Formula, Functional, Remark, Formation energy [eV/atom]
amorphous Hf56Nb33Ni11 oxynitride with 85% N, ML-r2SCAN+rVV10, a learned potential made the glass, -1.7
a-(Ta0.79Nb0.21)2O5, ML-r2SCAN+rVV10, a learned potential made the glass, -3.0
amorphous B69H21N10 at 2.525 g/cm³, ML-r2SCAN+rVV10, a learned potential made the glass, 0.0
"amorphous gallium-indium-selenium (12 at.% Ga, 7 at.% In and 81 at.% Se)", ML-r2SCAN+rVV10, a learned potential made the glass, -0.2
"amorphous indium-germanium-arsenic (30 at.% In, 24 at.% Ge and 46 at.% As)", ML-r2SCAN+rVV10, a learned potential made the glass, -0.2
amorphous Co70B17Al13, ML-r2SCAN, a learned potential made the glass, 0.0
"amorphous silver-silicon-tellurium-sulfur (39 at.% Ag, 12 at.% Si, 22 at.% Te and 27 at.% S)", ML-r2SCAN+rVV10, a learned potential made the glass, -0.2
"zirconium-zinc-manganese amorphous alloy (52 at.% Zr, 41 at.% Zn and 7 at.% Mn)", ML-r2SCAN, a learned potential made the glass, -0.1
"amorphous antimony-tellurium-sulfur (71 at.% Sb, 24 at.% Te and 5 at.% S)", ML-r2SCAN+rVV10, a learned potential made the glass, 0.1
a-Sn-Ge-Ga-O (cation ratio Sn:Ge:Ga = 67:22:11), ML-r2SCAN+rVV10, a learned potential made the glass, -1.7
"tantalum-cobalt-tungsten amorphous alloy (75 at.% Ta, 16 at.% Co and 9 at.% W)", ML-r2SCAN, a learned potential made the glass, 0.1
amorphous C72Ba28 oxide, ML-r2SCAN+rVV10, a learned potential made the glass, -2.5
a-In-Ba-Zn-O (cation ratio In:Ba:Zn = 58:30:12), ML-r2SCAN+rVV10, a learned potential made the glass, -2.1
a-IGTO (Sn:Ga:In = 60:31:9), ML-r2SCAN+rVV10, a learned potential made the glass, -1.8
a-Si31.8Hf3.1O55.3N9.8, ML-r2SCAN+rVV10, a learned potential made the glass, -2.7
"a-Si0.264C0.333N0.402:H (13 at.% H, 2.811 g/cm3)", ML-r2SCAN+rVV10, a learned potential made the glass, -0.4